Machine-learning estimates, not calculations

Crystal & Space group & Case & Functional & Remark & Result \\
\hline
SiC & - & vacancy-mediated Hf_C (V_C partner) in charge state +2, 4H & ML-predicted r2SCAN & - & migration barrier 5.94 eV \\
bulk 2H-WS2 & - & complex of Se replacing a S atom and a Zr_W substitution & ML-HSE06 & - & binding energy (positive if they attract) (Fermi level at the valence band's top) 0.04 eV \\
monoclinic ZrO2 & - & Sr on Zr's site next to interstitial Fe & ML-predicted HSE06 & shallow levels aren't counted & E(+1/0) − E_VBM 2.13 eV \\
low quartz (SiO2) & - & interstitial C atom with a single F atom replacing O as its nearest neighbour & ML-estimated HSE06 & - & binding energy for F_O(+1) + C_i(+2) → F_O–C_i(+3) -1.68 eV \\
monoclinic HfO2 & P21/c & As at a site normally held by Hf adjacent to an interstitial N atom & estimated HSE06 & shallow levels aren't counted & CBM-referenced depth of ε(+3/+2) 4.04 eV \\
zircon (ZrSiO4) & - & single Sr atom replacing Zr directly beside one Mn atom in an interstitial position & ML-estimated HSE06 & shallow levels aren't counted & transition level above valence band (+1/0) 2.56 eV \\
β-Ga2O3 & - & single Ga interstitial paired with a single Mn interstitial at nearest-neighbour distance & ML-predicted HSE06 & shallow levels aren't counted & ε(+4/+3) above the valence band maximum 2.45 eV \\
wurtzite GaN & - & In at a Ga site next to a Nb atom occupying a Ga site & ML-estimated HSE06 & - & binding energy (positive if they attract) (In_Ga(0) + Nb_Ga(+2) → In_Ga–Nb_Ga(+2)) 0.09 eV \\